These calculated values have been blurred a little, so none is exact

2H-MoS2 in P63/mmc, V_Mo-H_i pair by approximate HSE06 -> binding energy (positive if they attract) (v_Mo(-2) + H_i(+1) → v_Mo–H_i(-1)) 2.26 eV
ferroelectric orthorhombic HfO2, nearest-neighbor pair of Ta substituting for Hf and Si substituting for Hf by approximate HSE06 (remark: some electrons of Si_Hf–Ta_Hf(-4) may be the host's own; the host may rearrange around Si_Hf–Ta_Hf(-4)) -> binding energy (positive if they attract) (Si_Hf(-2) + Ta_Hf(-2) → Si_Hf–Ta_Hf(-4)) -0.12 eV
bixbyite Sc2O3, single Si atom replacing Sc directly beside a vacancy left by a missing O atom by approximate HSE06 -> binding energy (attraction positive) for Si_Sc(-1) + v_O(0) → Si_Sc–v_O(-1) 1.34 eV
bixbyite In2O3, O interstitial beside substitutional W on the In sublattice by approximate HSE06 -> binding energy with the Fermi level at the conduction band's bottom 3.36 eV
4H-SiC in P63mc, single Si atom replacing C and N at an interstitial site on neighbouring sites by approximate HSE06 (remark: Si_C–N_i can rearrange into a lower defect; N_i can rearrange into a lower defect) -> binding energy for E_F pinned at the conduction band's bottom 0.09 eV
zinc-blende GaAs, interstitial hydrogen beside copper substituting for gallium by approximate HSE06 -> pair binding energy at total charge 0 1.1 eV
Si, interstitial Ca atom with charge +2, diamond-cubic by approximate r2SCAN -> migration energy (in all three dimensions) 1.17 eV
beta-Ga2O3 in C2/m, complex of silicon in place of one gallium atom and tin at a gallium site by approximate HSE06 -> defect-pair binding energy for Si_Ga(+1) + Sn_Ga(+1) → Si_Ga–Sn_Ga(+2) -0.47 eV
monoclinic ZrO2, nearest-neighbor pair of Nb replacing a Zr atom and Ge replacing a Zr atom by approximate HSE06 -> complex binding energy with E_F at mid-gap 0.29 eV
WSe2 in P63/mmc, migration of interstitial zirconium, bulk 2H, charge +2, unpaired electrons: 2 by approximate r2SCAN (remark: r2SCAN's barrier changed by -0.15 eV from the smaller supercell to the larger, so it may not be converged in the cell's size) -> kinetic barrier to long-range diffusion (within the (0 0 1) plane) 0.84 eV
wurtzite GaN in P63mc, complex of the F_i defect and Cd on the Ga sublattice at nearest-neighbour separation by approximate HSE06 (remark: Cd_Ga–F_i can rearrange into a lower defect) -> transition level below conduction band (0/-1) 2.03 eV
wurtzite AlN, nearest-neighbour pair of Ca on the Al sublattice and Li substituting for Al by approximate HSE06 -> association energy for Ca_Al(-1) + Li_Al(-1) → Ca_Al–Li_Al(-2) 0.11 eV
TiO2 in P42/mnm, vacancy-mediated C diffusion, rutile, on O's site, paired with a vacancy of O, charge 0 by approximate HSE06 (remark: The test that the top is a first-order saddle didn't settle) -> activation energy for migration (in all three dimensions) 1.44 eV
tetragonal SnO, substitutional K on the Sn sublattice next to a V_Sn vacancy by approximate HSE06 (remark: the host may rearrange around K_Sn–v_Sn(-1); at or just beyond a band edge in HSE06) -> -1/-3 charge-state transition energy above the VBM -0.46 eV
β-Si3N4 in P63/m, nearest-neighbor pair of a vacancy on the N site and C substituting for N by approximate HSE06 -> thermodynamic -1/-2 level above the valence band 3.24 eV
α-Al2O3, one Cl atom in place of a host O atom and one Si atom in place of a host Al atom on neighbouring sites by approximate HSE06 -> binding energy of the pair in charge state 0 1.51 eV
ZnS, interstitial Cu atoms [+1], zinc-blende by approximate HSE06 -> hopping barrier for long-range diffusion (in all three dimensions) 0.71 eV
MgO, B(i) [-1], rock-salt, unpaired electrons: 2 by approximate r2SCAN -> migration barrier (in all three dimensions) 3.13 eV
zinc-blende GaP in F-43m, H_i defect next to S at a site normally held by P by approximate HSE06 -> neutral binding energy 1.84 eV
rhombohedral LaAlO3, Hf on Al's site next to Mg on Al's site by approximate HSE06 -> energy gain upon Hf_Al(+1) + Mg_Al(0) → Hf_Al–Mg_Al(+1) 0.12 eV
CuAu-I ordered InGaAs2 in P-4m2, H interstitial as a nearest neighbour of Zn occupying one Ga site, an ordered alloy by approximate HSE06 -> binding energy at E_F = mid-gap 0.79 eV
α-quartz SiO2, B occupying one Si site and B substituting for Si on neighbouring sites by approximate HSE06 (remark: the host may rearrange around B_Si–B_Si(0)) -> location of ε(0/-1) above the valence band edge 2.64 eV
HfSiO4 in I41/amd, F in place of one O atom paired with substitutional N on the O sublattice by approximate HSE06 (remark: F_O–N_O(+5) may not be converged; the host may rearrange around F_O–N_O(+5); N_O(+5) may not be converged; the host may rearrange around N_O(+5)) -> equilibrium binding energy at the valence band's top -2.07 eV
Hf0.5Zr0.5O2 in hafnia's polar orthorhombic form, with Hf and Zr in alternate (001) planes, complex of carbon at an oxygen site and substitutional yttrium on the hafnium sublattice by approximate HSE06 (remark: the host may rearrange around C_O–Y_Hf(+3); the host may rearrange around C_O(+4)) -> binding energy (positive if they attract) (Fermi level at mid-gap) 0.95 eV